- Ca8ZnCd3Sb8 (P21/c, no. 14): ML-r2SCAN+SOC SOC-induced valence-band spin splitting 0.00 meV
- C17H11LaO11 (P-1, no. 2): ML-r2SCAN+rVV10 shifted to the HSE06 gap index of refraction n for 589 nm light 1.86
- film of SmSF(001) (P4/nmm) on ThSe2(001) (Pnma): ML-r2SCAN+rVV10 dipole potential step across the interface 0.31 eV
- C4H11NO4 (Pca21, no. 29): ML-r2SCAN+rVV10 shifted to the HSE06 gap lowest photon energy with direct absorption coefficient α_dir ≥ 10 μm⁻¹ 7.35 eV
- PmZn4InSn4 (Cm): ML-DFT (r2SCAN) bandwidth of hyperbolic dispersion 0.000 eV
- Tl6SeF12 (P1, no. 1): ML-DFT (r2SCAN) Young's modulus 18.2 GPa
- Ta3Ru5 (Pbam, no. 55): ML-DFT (r2SCAN) elastic tensor component C12 206 GPa
- HMnPdO4 (P3121, no. 152): ML-r2SCAN+U Young's modulus 128 GPa